Values estimated by a neural network for known or invented materials (not simulated directly).

* BaCdAsO (#164): ML-DFT-r2SCAN static relative permittivity 14.6
* CuInO(AsO4) (Pnma): ML-r²SCAN and HSE06 static relative permittivity 8.7